Machine-learning estimates for possibly hypothetical materials (not first-principles results)

At the ML-r2SCAN+U level, Ba$_2$ScCoO$_5$ in C2/m, No. 12 shows an estimated minimum direct band gap of 1.77 eV.